Predictions of a model fitted to DFT for possibly hypothetical materials (not simulated directly).

compound	functional	remark	tensile modulus [GPa]
non-crystalline lanthanum tellurium oxide (La0.71Te0.29O1.645)	ML-r²SCAN+rVV10	a learned potential made the glass	61
a-Mg-Sb (39 at.% Sb, balance Mg)	ML-r²SCAN+rVV10	a learned potential made the glass	44.7
non-crystalline W-Cu-N-Hf (25 at.% Cu, 23 at.% N and 9 at.% Hf, balance W)	ML-DFT-r2SCAN	a learned potential made the glass; the modulus is about 15% above a fully relaxed glass's	172
a-Fe-B-Nb (22 at.% B and 16 at.% Nb, balance Fe)	ML-DFT-r2SCAN	a learned potential made the glass; the modulus is about 15% above a fully relaxed glass's	174